Ti$_4$KS$_8$ in R$\bar{3}$m by ML-r²SCAN, quasi-harmonic to first order => average linear CTE at 300 K (r2SCAN) 20.3 ppm/K
Ce2AcTe in Pbcm, (112) surface by ML-DFT-PBEsol => work function 2.98 eV
C17H17BrO4 in P-1 by ML-r²SCAN+rVV10 => hole effective mass m$_p$* 10.8 m_e
monolayer WSe2 on Cu3Au(111) by ML-r²SCAN+rVV10 with HSE06 band edges (remark: this method failed a lab check) => n-SBH 0.73 eV